Calculated results with some random noise added

Crystal; System; Theory; Transition level below conduction band (+3/+2) [eV]
ferroelectric orthorhombic hafnium(IV) oxide; fluorine–vacancy complex (F_O–V_O); approximate hybrid DFT (HSE06); 2.28